CuPd(110) on Sc-ended ScB2(0001) (aluminium diboride structure) by ML-r²SCAN+rVV10 (remark: this method failed a lab check) → interfacial work of separation 4.19 J/m2
triclinic C4H6AgN3O3S [P-1, no. 2] by ML-DD-RSH-CAM with spin-orbit coupling → estimated energy gap 5.58 eV
interface of Ba0.5Pb0.5Zr0.5Hf0.5O3 with PbHfO3 grown on NdLuO3(001) by an ML model of a dielectric-dependent hybrid + SOC (remark: this method failed a lab check) → conduction band step from Ba0.5Pb0.5Zr0.5Hf0.5O3 to PbHfO3 -0.69 eV
CaCoNi3O6 [P212121] by ML-r²SCAN+U and HSE06 → optical permittivity ε_opt 6.01
PtTe2/1L α-In2Se3 (tetrahedral In down) contact by ML-r²SCAN+rVV10 with HSE06 band edges (remark: this method failed a lab check) → n-SBH 0.39 eV
amorphous Si27.5Al10.8Ba3.3O26.3N32.1 by ML-r2SCAN (remark: a learned potential made the glass) → static relative permittivity εr 8.5
amorphous ZnSiB (atomic ratio Zn:Si:B = 21:25:54, density 2.115 g/cm³) by ML-r²SCAN+rVV10 (remark: a learned potential made the glass) → E_form 0.29 eV per atom
Pd3Au4Zn2 [Immm], (105) surface by ML-r2SCAN → surface energy γ 1.14 J/m2
β-Al1.5Ga0.5O3/β-Al0.5In0.5GaO3 on β-AlIn0.5Ga0.5O3(010) by an ML model of a dielectric-dependent hybrid + SOC (remark: this method failed a lab check) → valence band step from β-Al0.5In0.5GaO3 to β-Al1.5Ga0.5O3 -0.32 eV
interface between ScAg and ZnO (0001) by ML-r²SCAN with HSE06 band edges (remark: this method failed a lab check) → n-SBH -0.40 eV
La4Te3S4 [C2/m], S vacancy, in the growth that favours it most by ML-r²SCAN+rVV10 with HSE06 band edges (remark: further charges may be stable) → formation energy with the Fermi level at midgap 1.36 eV
amorphous CoGaSe (atomic ratio Co:Ga:Se = 47:6:47) by ML-r²SCAN+rVV10 (remark: a learned potential made the glass) → E_form -0.24 eV per atom
cubic FeNi3 (110)/cubic Y2O3 (110) interface by ML-r²SCAN+rVV10 with HSE06 band edges (remark: this method failed a lab check) → n-SBH 1.77 eV
tetragonal LiHfSn2 [P4/nmm, no. 129] by ML-r2SCAN → estimated energy gap 0.00 eV
triclinic C7H8BrCuNO(010) surface [P-1, no. 2] by ML-r2SCAN → surface energy γ 0.05 J/m2
orthorhombic MnNb2Se4 [Cmmm, no. 65] by ML-PBEsol → intrinsic resistivity at 300 K 118 μΩ-cm
monoclinic ordered Cs2HgI0.875Br3Cl0.125(100) surface [Cm, no. 8] by ML-r2SCAN → surface energy γ 0.09 J/m2
rhombohedral CaBi2SnO6 [R3, no. 146] by ML-r2SCAN → hole effective mass 6.0 mₑ
NH4OsCl3 [C2/m] by ML-HSE06 → estimated energy gap 1.91 eV
monoclinic NaZnPO4 [P21/c, no. 14], zinc-site gadolinium (Gd_Zn), in the growth that favours it most by ML-r²SCAN with HSE06 band edges (remark: further charges may be stable) → formation energy with the Fermi level at midgap 0.61 eV
amorphous Sc20Sr17.4B6.1O56.5 by ML-r²SCAN+rVV10 (remark: a learned potential made the glass) → elastic modulus (E) 78 GPa
Ba3Sr2 [R-3], neutral Sr vacancy, Sr-rich by ML-r2SCAN → energy of formation 0.81 eV
monoclinic ordered Hf0.25Zr0.75SnO3 [Pc, no. 7] by ML-r2SCAN → modulus of rigidity 47.9 GPa
monoclinic V8CrTc2(201) surface [C2/m, no. 12] by ML-r2SCAN → surface energy γ 3.11 J/m2